1. NaCl (100) deposited on Sr$_2$NI (10$\bar{1}$1): ML-r2SCAN+rVV10 with HSE06 band edges valence offset (film less substrate) -3.85 eV
2. InP (110) deposited on GdAlO$_3$ (001): ML-r2SCAN+rVV10 with HSE06 band edges (remark: 4f levels left out) valence offset (film less substrate) 2.68 eV
3. Ca$_2$Ta$_2$O$_7$ (100) deposited on NaH (100): ML-r2SCAN+rVV10 with HSE06 band edges valence offset (film less substrate) 0.01 eV
4. Pnma InSbS3(001) on I-42d CuGaS2(110): ML-r2SCAN+rVV10 with HSE06 band edges valence offset (film less substrate) -1.11 eV
5. SrMg$_2$Sb$_2$ (0001) deposited on ZnO (11$\bar{2}$0): ML-r2SCAN+rVV10 with HSE06 band edges valence offset (film less substrate) 2.23 eV
6. Fm-3m KI(110) on P21/c As2Se3(010): ML-r2SCAN+rVV10 with HSE06 band edges valence offset (film less substrate) -0.63 eV
7. LiBr (100) deposited on YCuS$_2$ (100): ML-r2SCAN+rVV10 with HSE06 band edges valence offset (film less substrate) -1.59 eV
8. I4/mmm Ba4As2O(001) on P4/nmm BiOF(001): ML-r2SCAN+rVV10 with HSE06 band edges valence offset (film less substrate) 3.51 eV
9. cubic C (111) deposited on AlInP$_2$ (001) [zincblende (100)]: ML-r2SCAN+rVV10 with HSE06 band edges valence offset (film less substrate) -0.09 eV
10. YNiBi (110) deposited on cubic ZnS (100): ML-r2SCAN+rVV10 with HSE06 band edges valence offset (film less substrate) 2.16 eV
11. Ba$_2$ZnN$_2$ (110) deposited on hexagonal MoS$_2$ (0001): ML-r2SCAN+rVV10 with HSE06 band edges valence offset (film less substrate) 0.66 eV
12. Ba$_2$ZnAs$_2$ (010) deposited on Sb$_2$Se$_3$ (100), fit 2: ML-r2SCAN+rVV10 with HSE06 band edges valence offset (film less substrate) 1.02 eV
13. P-3m1 BaMg2As2(0001) on I4/mmm CaO2(001): ML-r2SCAN+rVV10 with HSE06 band edges valence offset (film less substrate) 2.41 eV
14. BaWO$_4$ (101) deposited on Nb$_2$O$_5$ (111): ML-r2SCAN+rVV10 with HSE06 band edges valence offset (film less substrate) -0.36 eV
15. HfSe$_2$ (0001) deposited on GaSb (110): ML-r2SCAN+rVV10 with HSE06 band edges valence offset (film less substrate) -0.98 eV
16. KMgF$_3$ (100) deposited on AlAs (110): ML-r2SCAN+rVV10 with HSE06 band edges valence offset (film less substrate) -5.08 eV
17. R-3m Ca2Pt3O8(0001) on Fm-3m LiF(100): ML-r2SCAN+rVV10 with HSE06 band edges valence offset (film less substrate) 4.31 eV
18. RbDyO$_2$ (10$\bar{1}$1) deposited on BAs (110): ML-r2SCAN+rVV10 with HSE06 band edges (remark: 4f levels left out) valence offset (film less substrate) -1.56 eV
19. SrSe (100) deposited on InP (111)B, fit 2: ML-r2SCAN+rVV10 with HSE06 band edges valence offset (film less substrate) -0.81 eV
20. HgCdTe$_2$ (100) [zincblende (110)] deposited on SrNb$_2$O$_6$ (010): ML-r2SCAN+rVV10 with HSE06 band edges valence offset (film less substrate) 3.04 eV
21. FeSi (100) deposited on TiS$_3$ (001): ML-r2SCAN+rVV10 with HSE06 band edges valence offset (film less substrate) -0.05 eV
22. trigonal SiO$_2$ (10$\bar{1}$0) deposited on tetragonal Ho$_2$O$_2$Se (101): ML-r2SCAN+rVV10 with HSE06 band edges (remark: 4f levels left out) valence offset (film less substrate) -3.26 eV
23. HfSe$_3$ (101) deposited on ThO$_2$ (111): ML-r2SCAN+rVV10 with HSE06 band edges valence offset (film less substrate) 2.49 eV
24. BaWO$_4$ (001) deposited on InP (110), fit 2: ML-r2SCAN+rVV10 with HSE06 band edges valence offset (film less substrate) -3.30 eV
25. Ca$_2$Nb$_2$O$_7$ (110) deposited on TiCoSb (110): ML-r2SCAN+rVV10 with HSE06 band edges valence offset (film less substrate) -2.16 eV
26. NbFeSb (110) deposited on Ca$_2$Si (011): ML-r2SCAN+rVV10 with HSE06 band edges valence offset (film less substrate) -0.36 eV
27. CaO (100) deposited on SrSb$_2$O$_6$ (10$\bar{1}$1): ML-r2SCAN+rVV10 with HSE06 band edges valence offset (film less substrate) 1.66 eV
28. monoclinic HfZrO$_4$ (001) [ferroelectric hafnia (100)] deposited on ZnSiN$_2$ (100): ML-r2SCAN+rVV10 with HSE06 band edges valence offset (film less substrate) -1.32 eV
29. CaTiO$_3$ (010) deposited on B (10$\bar{1}$1): ML-r2SCAN+rVV10 with HSE06 band edges valence offset (film less substrate) -3.31 eV
30. CuInSe$_2$ (103) deposited on Te (10$\bar{1}$0): ML-r2SCAN+rVV10 with HSE06 band edges valence offset (film less substrate) -0.44 eV
31. KN$_3$ (100) deposited on PbS (111): ML-r2SCAN+rVV10 with HSE06 band edges valence offset (film less substrate) -2.22 eV
32. YAlO$_3$ (001) deposited on InPO$_4$ (011): ML-r2SCAN+rVV10 with HSE06 band edges valence offset (film less substrate) 0.46 eV